{"formula": "Pm-3m ScPd3(111) on R-3 MgPtF6(01-12)", "xc": "ML-r2SCAN+rVV10", "remark": "this method failed a lab check", "work of separation per unit area [J/m^2]": 2.04}